Estimated by a model fitted to DFT

crystal & functional & work of separation [J/m²] \\
\hline
Yb(100) (Fm-3m) with a Ni3P(100) (I-4) overlayer & surrogate r2SCAN+rVV10 & 2.85 \\